Estimates, from a fitted model

As discussed, the ML-estimated coefficient of thermal conductivity of AlS is 12 W/mK. Take the ML-estimated thermal conductivity of SrMgSi₃O₈ to be 0.016 W/(cm K). The ML-estimated thermal conductivity exhibited by MnS₀.₁C₁.₉ is 39.1 W/m·K. Using Ta₄VS₈? Its ML-estimated thermal conductivity is 3.16 W/(m K).